KSc2InS4 (space group P2/m, No. 10), 300 K by ML-r2SCAN -> v_median of heat-carrying phonons 2.33 km/s
NaAg2TaS4 (space group I-42m, No. 121), 300 K by ML-r²SCAN+rVV10 -> v_median of heat-carrying phonons 1.34 km/s
Sm4Sn7WO20 (space group R3m, No. 160), 300 K by ML-r2SCAN -> v_median of heat-carrying phonons 2.80 km/s
CrPd2Se3F16 (space group I4/mmm, No. 139), 300 K by ML-r²SCAN+U -> v_median of heat-carrying phonons 1.94 km/s